Formula & Space group & System & Functional & Formation enthalpy [eV] \\
\hline
cubic Zr7ScN8 & Fm-3m & neutral N-site vacancy, N-rich & ML-DFT (r2SCAN) & 3.52 \\
rhombohedral Al4ZnAs4Se & R3m & neutral Se-site vacancy, Se-rich & ML-DFT (r2SCAN) & 3.89 \\